Surrogate-model predictions

- Fddd TiSi2(010) on Cmcm SnSe(010): ML-predicted r2SCAN+rVV10 (remark: this method failed a lab check: work of separation) work of interfacial separation 0.97 J/m^2
- P63/mmc Ta3AlC2(0001) on R-3m B6P(01-12): ML-predicted r2SCAN+rVV10 (remark: this method failed a lab check: work of separation) work of interfacial separation 5.04 J/m^2
- P-3m1 Ta2C(10-10) on Pmmn Ag3Sn(100): ML-predicted r2SCAN+rVV10 work of interfacial separation 3.41 J/m^2
- orthorhombic Nb3B4 (001)/hexagonal CdS (10-10): ML-predicted r2SCAN+rVV10 (remark: this method failed a lab check: work of separation) work of interfacial separation 1.82 J/m^2